Machine-learning estimates, not calculations

surrogate r2SCAN+rVV10 run on orthorhombic KCuO₂(010) with an orthorhombic Cs₂P₃(111) overlayer finished: ideal work of separation = 0.47 J m⁻²
surrogate r2SCAN+rVV10 run on hexagonal Na₃P(101̄0) with an orthorhombic TaNi₃(001) overlayer (remark: this method failed a lab check: work of separation) finished: ideal work of separation = 1.53 J m⁻²
surrogate r2SCAN+rVV10 run on Pm-3m TaIr3(100) on Pnma FeB(210) finished: ideal work of separation = 5.53 J m⁻²
surrogate r2SCAN+rVV10 run on cubic Yb(100) with an orthorhombic ZrPtGe(100) overlayer finished: ideal work of separation = 2.88 J m⁻²
surrogate r2SCAN+rVV10 run on orthorhombic Zn₂SnO₄(001) [spinel (100)] with a cubic LaSe(100) overlayer (remark: this method failed a lab check: work of separation) finished: ideal work of separation = 2.16 J m⁻²
surrogate r2SCAN+rVV10 run on hexagonal La₁₀Si₈O₃(101̄0) with a tetragonal Ti₂N(111) overlayer finished: ideal work of separation = 2.76 J m⁻²
surrogate r2SCAN+rVV10 run on Tl(0001)–Nb-terminated NbB₂(0001) (aluminium diboride type) interface (remark: this method has passed no lab check, and failed one on pairs that react) finished: ideal work of separation = 2.39 J m⁻²
surrogate r2SCAN+rVV10 run on I4/mcm CuAl2(211) on P-4m2 AlInP2(112) [zincblende (110)] (remark: this method failed a lab check: work of separation) finished: ideal work of separation = 1.31 J m⁻²